Properties predicted by machine learning (not simulated directly).

When MnGaSn in I4/mmm is calculated with ML-DFT-r2SCAN, the Debye sound velocity vD is 2.56 km s⁻¹.
We ran ML-DFT-r2SCAN on Al2Zn2GaN3O14 in C2/c, No. 15 and found that its Debye sound velocity vD is 3.61 km s⁻¹.
We ran ML-DFT-r2SCAN on Ba5La2Y2F22 in P1, No. 1 and found that its Debye sound velocity vD is 2.71 km s⁻¹.
When Er6Zn23Al in Fm-3m, No. 225 is calculated with ML-DFT-r2SCAN, the Debye sound velocity vD is 2.65 km s⁻¹.
When Pd3Zn2Sb in Cmcm, No. 63 is calculated with ML-DFT-r2SCAN, the Debye sound velocity vD is 1.96 km s⁻¹.
We ran ML-DFT-r2SCAN on AlVSi3Pt3 in Pmm2, No. 25 and found that its Debye sound velocity vD is 3.16 km s⁻¹.
When Bi5Ga3Br12 in P31c, No. 159 is calculated with ML-r2SCAN+rVV10, the Debye sound velocity vD is 1.163 km s⁻¹.
We ran ML-DFT-r2SCAN on Ca4TaSnAl2 in Amm2 and found that its Debye sound velocity vD is 2.85 km s⁻¹.
We ran ML-r2SCAN+rVV10 on TiCoO3 in R-3 and found that its Debye sound velocity vD is 4.42 km s⁻¹.
We ran ML-DFT-r2SCAN on BaRhSn in P213, No. 198 and found that its Debye sound velocity vD is 1.40 km s⁻¹.
We ran ML-DFT-r2SCAN on Nb2O3N in Pm, No. 6 and found that its Debye sound velocity vD is 4.55 km s⁻¹.
When C5Li11PtNO7As in P21, No. 4 is calculated with ML-r2SCAN+rVV10, the Debye sound velocity vD is 3.28 km s⁻¹.